Surrogate-model predictions

Q: What does ML-estimated r²SCAN+rVV10 give for tetragonal Ti₅Si₄(001) grown on face-centered cubic Al(111)?
A: The ideal work of separation is 2.86 J m-2.

Task: estimate the ML-estimated r²SCAN+rVV10 result for Ir(111) on Ta-ended TaN(10−12) (tungsten carbide structure) (remark: this method has passed no lab check, and failed one on pairs that react).
Answer: ideal work of separation 5.48 J m-2